Estimates for ideal, clean interfaces

Calculations on Pd(001) bonded to ZrC(110) with estimated r2SCAN+rVV10 (remark: this method has passed no lab check, and failed one on pairs that react) yield an interfacial cleavage energy of 4.26 J m-2.